Approximate values: calculated results with some random noise added.

At the approximate hybrid DFT (HSE06) level, the migration barrier (within the (0 0 1) plane) for Zn migration by the interstitial mechanism in WSe2 (P63/mmc, bulk 2H, charge 0) is about 0.9 eV.
As for W interstitial migration in ZnSe (zinc monoselenide) (F4̄3m, #216, zinc-blende, charge state +3, unpaired electrons: 3), the migration barrier (in all three dimensions) with approximate DFT (r2SCAN) comes out at about 1.37 eV.
Here the migration barrier (in all three dimensions) for N interstitial migration in Al (aluminium) (Fm3̄m, #225, fcc) is given by approximate DFT (r2SCAN) as 1.09 eV.
The entry for diffusion of the Hf_Ti-V_Ti complex in TiO₂ (titanium(IV) oxide) (P4₂/mnm, #136, rutile, charge state -4) records the approximate hybrid DFT (HSE06) migration barrier (along [0 0 1]) as 2.34 eV.
The approximate DFT (r2SCAN) data give the migration barrier (along [0 0 1]) for Ru migration by the interstitial mechanism in HfSiO4 (I41/amd, zircon-type, charge +2) (remark: At the highest saddle the closed shell isn't the lowest electronic state; If the spin changes on the way, to 2 unpaired electrons, the barrier in r2SCAN could be as low as 1.84 eV; If the spin changes on the way, to 2 unpaired electrons, the barrier in HSE06 could be as low as 1.96 eV) as about 2.16 eV.
